A machine-learned model estimated all of the following values to approximate the stated functional; they are not calculations or measurements. Some random noise has been added.

Entry for the vacancy-centred SeSn2V cluster in Si: ML-estimated HSE06 total binding energy (fully separated minus clustered, neutral charge states throughout) = 4.21 eV.
The stepwise interstitial binding energy that ML-estimated HSE06 assigns to an extra Cr atom between lattice sites bound to a dopant-vacancy complex of composition Ga2V in Si (remark: all defects neutral) is 2.60 eV.
Method: ML-estimated HSE06; property: association energy (energy released on pairing, with all species neutral); structure: the Cr-on-Si substitution with one Ni atom in place of a host Si atom as its nearest neighbour in SiGe, ordered as zinc blende (the real alloy is random); value: 0.5 eV.
This section concerns a cluster of one Bi and two In substituted next to a vacancy in germanium, whose total complex binding energy (summed formation energies of the neutral constituents minus that of the neutral cluster) in ML-estimated HSE06 is 3.53 eV.
At the ML-estimated HSE06 level, the neutral complex binding energy for the Ga-on-Ge substitution with Na at an interstitial site as its nearest neighbour in SiGe is about 1.47 eV.
ML-estimated HSE06 puts the trapping energy (energy released when the neutral cluster binds one more neutral interstitial) for the complex formed when the W_i defect joins the vacancy-dopant cluster In2V in germanium at 2.1 eV.
The table lists the ML-estimated HSE06 binding energy (separated minus paired, all defects neutral) for a single Cd atom replacing Si and a vacant lattice site on neighbouring sites in Si as about 2.8 eV.
This section concerns Na at an interstitial site held at the vacancy-centred Zn2V cluster in Si (Fd-3m), whose incremental binding energy (separate cluster and interstitial minus the combined complex, all neutral) in ML-estimated HSE06 is 2.8 eV.
Estimated pair binding energy for one Cr atom in place of a host Si atom immediately neighbouring a single Mn atom replacing Si in SiGe, ordered as zinc blende (the real alloy is random) (remark: all defects neutral) (ML-estimated HSE06): 0.90 eV.
In ML-estimated HSE06, the binding energy (cost of moving the two defects far apart, all species neutral) associated with the Zr_i defect next to one Sr atom in place of a host Si atom in Si (Fd-3m) is about 2.6 eV.
In the case of substitutional Si next to substitutional Cr on the Ge site in Ge, the pair binding energy (neutral charge states, negative if unbound) from ML-estimated HSE06 is 0.1 eV.
The predicted pair stabilization energy (energy saved by combining two neutral defects into a neutral complex) for the nearest-neighbour configuration of the Zn-on-Si substitution and one Pt atom in an interstitial position in SiGe, using ML-estimated HSE06, is 1.5 eV.
The predicted interstitial binding energy (relative to the existing neutral cluster and a distant neutral interstitial, positive if bound) for the Pd interstitial attached to the dopant-decorated vacancy Ge4V in Si, using ML-estimated HSE06, is 3.2 eV.
If you need the pair stabilization energy (energy saved by combining two neutral defects into a neutral complex) for Sn substituting for Ge and Ga on the Ge sublattice side by side in SiGe, ML-estimated HSE06 gives 0.8 eV.
In this work, the binding energy (energy released when two neutral defects form a neutral pair) for Au occupying one Ge site and one Pd atom in place of a host Ge atom on neighbouring sites in Ge (Fd-3m) at the ML-estimated HSE06 level is 0.5 eV.
In ML-estimated HSE06, the association energy (energy released on pairing, with all species neutral) associated with a single Zn interstitial immediately neighbouring a single Sc interstitial in SiGe (F-43m) is about 1.4 eV.
This section concerns a complex of the Hf interstitial and substitutional Sb on the Si site at nearest-neighbour separation in SiGe, whose binding energy (energy released when two neutral defects form a neutral pair) in ML-estimated HSE06 is about 0.32 eV.
